Sr2CaSe2S (I-42m); ML-r²SCAN; ΔHf -2.31 eV per atom
Zn8Ga5Ag3Mo (P-421m); ML-r²SCAN; ΔHf 0.01 eV per atom